Estimates, from a fitted model

Columns: ML-estimated energy gap [electronvolts]; ML-estimated heat of formation [eV/atom]; ML-estimated bulk modulus [GPa]
KAg4BiTe4 | 0.66 -0.31 32
LiTa3(GaO3)4 | 4.19 -2.6 130
Li2NiSn3Se8 | 0.90 -0.62 38
Y2Te0.18S2.82 (P21/m) | 2.48 -2.3 71
Gd2MgRuO6 | 0.98 -2.9 160
HgSe0.3S0.7 (F-43m) | 0.53 -0.22 59
BaZr6O23 | 4.11 -2.5 80
BeSnCo2Se4 | 0.88 -0.45 52
MnCr2Se4 | 1.13 -0.76 71
Hf0.9Zr0.1N1.33 | 1.85 -1.8 230
Tl2MnTe3 | 0.29 -0.32 24
Ga(InS2)3 | 2.55 -0.8 46
Lu0.29Yb0.71PO4 | 4.39 -3.3 150
Al0.0096Ga0.9504Te | 1.65 -0.53 30
Sr0.03Ca0.97O | 6.83 -3.3 110
Cd3Ti2MoO10 | 3.12 -2.2 130
NaYb0.25Tm0.75SiO4 | 4.27 -3.3 110
P1.5Sb0.5O3 | 4.02 -1.9 20
Ca4TeSe3 | 3.76 -2.2 49
YWN3 | 2.02 -1.1 90
LiPHgSe4 | 2.15 -0.49 30
Cu4Pd0.25Ir0.75O6 | 0.89 -0.80 150
Na2MoO0.4S3.6 | 2.25 -1.0 22
CeOPSe2 | 1.47 -1.8 50